Output of a DFT surrogate for materials that may not exist (not simulated directly)

## (310)-oriented Sc2C2O7 surface (Fd-3m), from the bulk band edges
ML-r²SCAN results
IP: 7.21 eV